Estimates, from a fitted model

For each compound: ML-estimated ionization energy IE [eV]; ML-estimated melting temperature T_m [K]; ML-estimated fundamental band gap [eV]
Tc₀.₀₁Ar₀.₉₉: 12.99 83 12.68
ZrS₀.₃₁Se₁.₆₉: 6.33 1500 1.16
Mo₃SnTl₆RbCl₂₁: 6.20 660 2.06
Mg2SnGeTeSe4: 5.78 1100 1.39
Cs3In2I9: 6.20 710 2.35
GeH₅CI₃N₂: 5.56 530 1.81
Ge₃As₄: 5.40 880 0.82
Fe₂.₈₄Cl₀.₇O₃.₃: 6.09 1500 1.66
ZrS0.95Se1.05: 6.48 1600 1.38
SH5O2SnCl3: 7.52 430 3.62
B₄O₇: 9.52 670 5.94
In₀.₈Sn₁.₂N₂: 5.18 1200 1.18
Ti0.25Sn0.75O2: 8.67 1900 3.61
HfTe₀.₉Se₁.₁: 5.49 1700 0.53
CaTi0.98Nb0.02O3: 7.11 2200 3.29
Ga₂.₀₈₅S₂.₉₄Se₀.₀₆: 6.85 1400 2.98
ZnSr₂As₂: 3.64 1500 1.30
CH₆NGeI₃: 5.48 490 1.59
K₀.₄Li₁.₆O: 4.13 1300 5.56
Rb₆Sb₅I₁₈Cl₅: 5.98 680 2.05
K4Zn2RhBr11: 6.59 710 2.17
GaK₃As₂: 2.77 970 1.12
F: 11.58 78 6.13
NaLi2Sb (space group Fm-3m): 3.77 1100 1.53